ML estimates for materials that may not exist:

monoclinic AuGeAs [No. 5], C_As defect by ML-r2SCAN with HSE06 band edges (remark: further charges may be stable) => transition level above valence band (0/-1) 0.00 eV